Surrogate-model predictions

Task: estimate the estimated r2SCAN+rVV10 result for a film of hexagonal Co(101̄1) on cubic FeNi₃(110).
Answer: work of separation 4.51 J/m2

Task: estimate the estimated r2SCAN+rVV10 result for Fm-3m ZrN(100) on R-3m NaLuS2(0001) (remark: this method failed a lab check: work of separation).
Answer: work of separation 0.59 J/m2

Q: What does estimated r2SCAN+rVV10 give for Pnma CoB(001) on P4/mmm TlAlF4(001) (remark: this method failed a lab check: work of separation)?
A: The work of separation is 0.6 J/m2.

Task: estimate the estimated r2SCAN+rVV10 result for C2/m NbAs2(20-1) on Fm-3m TaN(100).
Answer: work of separation 2.18 J/m2